Output of a DFT surrogate for materials that may not exist (not first-principles results).

ML-r2SCAN run on Zr₂Zn₁₁Ga₉ intermetallic (P6mm, hexagonal), neutral vacant Zn site, Zn-rich regime finished: defect formation energy = -0.18 eV
ML-r2SCAN run on SnCN₂ (P6₃/mmc, hexagonal) finished: bulk elastic modulus = 62 GPa
ML-r2SCAN run on SiI₂Cl (C2/m, monoclinic) finished: r2SCAN electronic dielectric constant = 3.20
ML-r2SCAN run on GdNi₃ intermetallic (R3̄m, rhombohedral) finished: bulk elastic modulus = 143 GPa
ML-r2SCAN run on crystalline Zr₃AlC₄/amorphous HfO₂ interface, with 7 O/nm² at the interface (remark: a learned potential made the glass) finished: unrelaxed work of separation = 2.60 J/m²
ML-HSE06 + spin-orbit coupling run on In₀.₁₂₅Al₀.₈₇₅As₀.₅₆₂₅Sb₀.₄₃₇₅/Zn₀.₂₅Cd₀.₁₂₅Mg₀.₆₂₅Se heterostructure on ZnTe(001) (remark: this method failed a lab check) finished: conduction-band offset (Zn₀.₂₅Cd₀.₁₂₅Mg₀.₆₂₅Se minus In₀.₁₂₅Al₀.₈₇₅As₀.₅₆₂₅Sb₀.₄₃₇₅) = -0.30 eV
ML-r2SCAN+rVV10 run on CuGaO₂(011̄2) on LaNi₂(111) (remark: this method failed a lab check) finished: W_sep = 2.04 J/m²
ML-r2SCAN with HSE06 band edges run on yttrium fluoride YF₃ (Pnma, orthorhombic), H interstitial defect (remark: further charges may be stable) finished: (+/0) CTL above the VBM = 6.61 eV
ML-r2SCAN run on IrPdPt₂ intermetallic (P4/mmm, tetragonal) finished: unscreened plasma frequency = 6.78 eV
ML-DD-RSH-CAM run on alpha-ZrW₂O₈, H interstitial defect (remark: further charges may be stable) finished: (0/-) CTL above the VBM = 5.96 eV
ML-r2SCAN with HSE06 band edges run on SiGe(110) contacted by ReSi (remark: this method failed a lab check) finished: n-type SBH = 0.72 eV
ML-r2SCAN run on Ba4Ca14ZnGa6O28 (P-1), (001) surface finished: surface energy per unit area = 0.97 J/m²
ML-HSE06 run on Tl₄TeBr₂ (I4̄2d, tetragonal) finished: predicted bandgap = 1.70 eV
ML-HSE06 run on LiZr2Al2SnIr5 (P4mm) finished: predicted bandgap = 0.00 eV
ML-r2SCAN run on ilmenite-type AgBiO₃, (101̄4) surface plane finished: WF = 6.13 eV
ML-r2SCAN+rVV10 run on yttrium rubidium bromide Y₆RbBr₁₀ (P1̄, triclinic) finished: bulk elastic modulus = 22.5 GPa
ML-r2SCAN+rVV10 run on BaLaZnGaS5 (P-1) finished: predicted bandgap = 2.26 eV
ML-r2SCAN+rVV10 run on Sr₂Sn₂N₃As (C2, monoclinic), (001) surface plane, from the bulk band edges finished: ionization potential (IP) = 3.43 eV
ML-r2SCAN+rVV10 run on I-42d ZnGeP2(110) on P63/mmc InGaO3(11-20) (remark: this method failed a lab check) finished: W_sep = 1.36 J/m²
ML-HSE06 + spin-orbit coupling run on InAlAs (In fraction 0.4375)/AlAsSb (Sb fraction 0.875) heterostructure on InP(001) (remark: this method failed a lab check) finished: conduction-band offset (AlAs₀.₁₂₅Sb₀.₈₇₅ minus In₀.₄₃₇₅Al₀.₅₆₂₅As) = 0.31 eV
ML-r2SCAN run on V₆PtGa₅ intermetallic (Immm, orthorhombic) finished: E_form = -0.40 eV/atom
ML-r2SCAN run on Mn₃Se₃S (P6₃/mcm, hexagonal) (remark: without LO-TO splitting) finished: highest Γ-point phonon frequency = 301 cm⁻¹
ML-r2SCAN+rVV10 run on Ir(111) on Sr₂In₂O₅(100), fit 2 (remark: this method failed a lab check) finished: W_sep = 2.05 J/m²
ML-HSE06 run on Mg2Ga3Si2N7 (Aea2) finished: predicted bandgap = 4.12 eV